Estimates, from a fitted model

For each compound: ML-estimated enthalpy of formation ΔH_f [eV atom⁻¹]; ML-estimated volume per atom V₀ [Å^3]
UGeO5, -2.65 14.78
ThLi, 0.01 25.9
ThZr2Se6, -1.62 26.3
Pr2.95Th0.05Fe5O12, -2.54 12.62
ThAgNO, -1.95 15.60
ThNiO3, -2.93 11.94
ErU3Mn12Rh3, -0.26 15.39
Ti0.8U0.2Co2Sn, -0.38 14.58
AmMn2, -0.06 17.68
caesium diuranate (Cs2U2O7), -3.07 19.35
Li4NpS5, -1.49 18.68
Cs2Zn2PoBr6Cl4, -1.30 33.6
thorium diphosphate (ThP2O7), -3.10 14.49
PuHf2P4O16, -3.05 13.83
U0.9V2.1O6, -2.95 11.75
Cs2PoCl6, -1.55 32.4
Pa2PdF12, -3.34 14.98
ThSn, -0.70 30.4
Th3Al4C6, -0.51 14.35
TbIn6U2Os2, -0.33 22.3
plutonium(III) bromide (PuBr3), -2.03 29.3
Np0.45Ti2.55O6, -3.33 11.14
Ca11Pu3Ir2O21, -3.01 13.42
Ac2S3, -2.52 27.3
PaGe, -0.61 23.4
PaI5, -1.01 43.4
BaNpO3, -3.49 16.46
UMoS6, -0.98 22.5
Gd2Th3Sb4As2, -1.25 28.1
ThCu12, -0.07 13.32
K2U2S7, -1.54 26.1
Th3S4, -2.17 23.2